Machine-learning estimates for materials that may not exist.

Zn15AlS8Se8 (100) surface (No. 8)
functional: ML-r2SCAN
surface energy σ: 0.53 J m-2

Y4Ti2Zn3NiPd4 (P41), (110) surface
functional: ML-r2SCAN
surface energy σ: 1.41 J m-2

CoBe4 (010) surface (No. 63)
functional: ML-PBEsol
surface energy σ: 2.44 J m-2

Sr4Sn3Ni (001) surface (No. 38)
functional: ML-r2SCAN
surface energy σ: 0.42 J m-2

Sc3Ga (10-10) surface (No. 194)
functional: ML-r2SCAN
surface energy σ: 1.26 J m-2

Y11In2NiSe8 (010) surface (No. 44)
functional: ML-r2SCAN+rVV10
surface energy σ: 0.78 J m-2

HoCd3 (10-11) surface (No. 194)
functional: ML-r2SCAN
surface energy σ: 0.99 J m-2

ScIn4N4 (001) surface (No. 87)
functional: ML-r2SCAN
surface energy σ: 0.58 J m-2

KAl3H8 (110) surface (No. 31)
functional: ML-r2SCAN+rVV10
surface energy σ: 0.31 J m-2

PaSb2B3O12 (112) surface (No. 15)
functional: ML-r2SCAN
surface energy σ: 0.72 J m-2

Sr2PbO4 (strontium orthoplumbate) (No. 61), (001) surface
functional: ML-r2SCAN
surface energy σ: 0.78 J m-2

Mg3BSb5Se6S6 (10-1) surface (No. 8)
functional: ML-r2SCAN
surface energy σ: 0.21 J m-2

Y6Ga5Pt5 (-111) surface (No. 2)
functional: ML-r2SCAN
surface energy σ: 1.25 J m-2

W2AlB2 (130) surface (No. 65)
functional: ML-r2SCAN
surface energy σ: 2.38 J m-2

CaSnAs2 (110) surface (No. 33)
functional: ML-r2SCAN
surface energy σ: 0.52 J m-2

CaMnCl4 (103) surface (No. 110)
functional: ML-r2SCAN
surface energy σ: 0.26 J m-2